Machine-learning estimates, not calculations

1. h-BN, Li–Cl complex (Li_i–Cl_i): estimated DFT-HSE06 binding energy of the complex for Fermi level at the valence band maximum (positive if bound) -0.69 eV
2. β-Ga2O3 in C2/m, No. 12, vacancy–Ba complex (V_Ga–Ba_Ga): ML-estimated DFT-HSE06 binding energy of the complex for Ba_Ga (q = -1) + V_Ga (q = 0) ⇌ (Ba_Ga–V_Ga) (q = -1) (positive if bound) 2.07 eV
3. monoclinic ZrO2, Ta–Al complex (Ta_Zr–Al_Zr): ML-DFT-HSE06 binding energy of the complex for Al_Zr (q = -1) + Ta_Zr (q = 0) ⇌ (Al_Zr–Ta_Zr) (q = -1) (positive if bound) 0.09 eV
4. corundum (Al2O3), Ti–As complex (Ti_Al–As_Al): estimated DFT-HSE06 binding energy of the complex for As_Al (q = 0) + Ti_Al (q = 0) ⇌ (As_Al–Ti_Al) (q = 0) (positive if bound) 0.3 eV
5. zinc-blende ZnS in F-43m, No. 216, Zr–Y complex (Zr_Zn–Y_Zn): ML-DFT-HSE06 binding energy of the complex for Fermi level at the conduction band minimum (positive if bound) 0.27 eV
6. quartz (SiO2) in P3_221, No. 154, vanadium interstitial adjacent to a Li interstitial: ML-predicted DFT-HSE06 binding energy of the complex for Li_i (q = +1) + vanadium_i (q = 0) ⇌ (Li_i–vanadium_i) (q = +1) (positive if bound) 0.45 eV
7. diamond cubic Si in Fd-3m, No. 227, Mn–In complex (Mn_i–In_Si): ML-estimated DFT-HSE06 binding energy of the complex for In_Si (q = -1) + Mn_i (q = +1) ⇌ (In_Si–Mn_i) (q = 0) (positive if bound) 0.71 eV
8. zinc-blende InP in F-43m, No. 216, Be–B complex (Be_In–B_In): surrogate DFT-HSE06 binding energy of the complex for neutral pair from neutral constituents (positive if bound) -0.16 eV
9. C-type Sc2O3, K–H complex (K_i–H_i): ML-DFT-HSE06 binding energy of the complex for Fermi level in the middle of the gap (positive if bound) -0.11 eV
10. B4 ZnO, Si–Ga complex (Si_O–Ga_Zn): estimated DFT-HSE06 binding energy of the complex for neutral pair from neutral constituents (positive if bound) 0.24 eV
11. monoclinic HfO2 in P21/c, W on Hf's site next to interstitial Cu: ML-DFT-HSE06 binding energy of the complex for W_Hf (q = +2) + Cu_i (q = +1) ⇌ (W_Hf–Cu_i) (q = +3) (positive if bound) -0.03 eV
12. 2H-WS2, Sr–P complex (Sr_W–P_W): surrogate DFT-HSE06 binding energy of the complex for P_W (q = -1) + Sr_W (q = -1) ⇌ (P_W–Sr_W) (q = -2) (positive if bound) 0.52 eV